Estimates from a network trained on simulations (not calculations).

At the ML-r2SCAN+rVV10 level, amorphous Al52Si28Nb20 oxide (remark: a learned potential made the glass) shows an E of 98 GPa.